Surrogate-model predictions

Within ML-estimated r²SCAN+rVV10, Pbca HfO₂(010)/Pm3̄m Sr₃BiN(110) is found to have a work of separation of 1.06 J/m².
Within ML-estimated r²SCAN+rVV10, P4/mmm FeNi(101)/P6₃/mmc Zr(101̄0) is found to have a work of separation of 3.83 J/m².
Sc(0001) on Nb2C(0001) (anti-CdI2 structure) was studied in ML-estimated r²SCAN+rVV10 (remark: this method has passed no lab check, and failed one on pairs that react), where its work of separation equals 3.93 J/m².
Im3̄m W(110)/P6̄m2 NbN(101̄0) was studied in ML-estimated r²SCAN+rVV10, where its work of separation equals 3.73 J/m².